Surrogate-model predictions

[surrogate DFT-HSE06] baddeleyite-type HfO2, O vacancy adjacent to antisite O on the Hf sublattice (remark: shallow levels aren't counted): transition level ε(3+/2+) measured from the VBM = 0.9 eV
[surrogate DFT-HSE06] cubic CaF2, S substituting for F adjacent to C substituting for F (remark: shallow levels aren't counted): transition level ε(2+/1+) measured from the VBM = 4.74 eV
[ML-predicted DFT-HSE06] alpha-Al2O3, Na interstitial adjacent to N substituting for O (remark: shallow levels aren't counted): transition level ε(2+/1+) measured from the VBM = 0.97 eV
[surrogate DFT-HSE06] hafnon (HfSiO4), W substituting for Hf adjacent to La substituting for Si (remark: shallow levels aren't counted): transition level ε(4-/5-) measured from the VBM = 7.24 eV
[ML-predicted DFT-HSE06] sphalerite-type CdTe, Cl interstitial adjacent to C substituting for Cd (remark: shallow levels aren't counted): transition level ε(3+/1+) measured from the VBM = 0 eV
[ML-predicted DFT-HSE06] wurtzite GaN, Be interstitial adjacent to Mo substituting for Ga (remark: shallow levels aren't counted): transition level ε(2+/1+) measured from the VBM = 2.69 eV
[ML-DFT-HSE06] cubic Sc2O3 (Ia-3), Hf on Sc's site next to N on O's site (remark: shallow levels aren't counted): transition level ε(2+/1+) measured from the VBM = 1.58 eV
[estimated DFT-HSE06] alpha-quartz SiO2 (P3221), Re on Si's site next to interstitial Li (remark: shallow levels aren't counted): transition level ε(3+/2+) measured from the VBM = 1.27 eV
[surrogate DFT-HSE06] 3C-GaP, Nb substituting for Ga adjacent to N substituting for P (remark: shallow levels aren't counted): transition level ε(2+/1+) measured from the VBM = 0.37 eV
[estimated DFT-HSE06] zinc-blende SiC, O substituting for C adjacent to Co substituting for C (remark: shallow levels aren't counted): transition level ε(3+/2+) measured from the VBM = 0.29 eV
[ML-DFT-HSE06] BN (F-43m, #216), Ti substituting for B adjacent to Ba substituting for B (remark: shallow levels aren't counted): transition level ε(1+/0) measured from the VBM = 1.64 eV
[ML-estimated DFT-HSE06] monoclinic ZrO2 (P21/c, #14), C interstitial adjacent to Mg substituting for Zr (remark: shallow levels aren't counted): transition level ε(2-/4-) measured from the VBM = 4.23 eV